compound; symmetry; method; remark; result
Cu3Zn6MnCe; Cmcm; ML-r2SCAN meta-GGA; -; estimated band gap 0.00 eV
glassy Se0.64Ge0.14Si0.13S0.09; -; an ML model of a learned potential; -; density 3.34 g/cm³
GaSb/Al0.5Ga0.5As0.375Sb0.625 interface, (110) orientation, at the in-plane lattice constant of InP; -; ML-HSE06 with spin–orbit coupling; this method failed a lab check; hole barrier from the first layer into the second 0.59 eV
amorphous V2O5 on GaN; -; ML-r²SCAN with hybrid band edges; "a learned potential made the glass; this method failed a lab check"; electron barrier 0.59 eV
C2221 Y3TaO7(100) on R-3c Ba3W2O9(01-12); -; ML-r²SCAN+rVV10; this method failed a lab check; work of separation 1.15 J/m²
glassy Ta0.61Bi0.17Zn0.13Ti0.09O2.09; -; ML-r²SCAN+rVV10; a learned potential made the glass; density 7.53 g/cm³
monolayer PdSe2 on Ta(111); -; ML-r²SCAN+rVV10; -; unrelaxed work of separation 6.62 J/m²
chalcopyrite AgGaTe2 (101)/cubic ErNiSb (110); -; ML-r²SCAN+rVV10 with HSE06 band edges; 4f levels left out; valence offset (film less substrate) -0.60 eV